Surrogate-model predictions for materials that may not exist (not calculations):

ML-r²SCAN run on Pt4Hf3B4 (Immm) finished: plasma frequency = 3.69 eV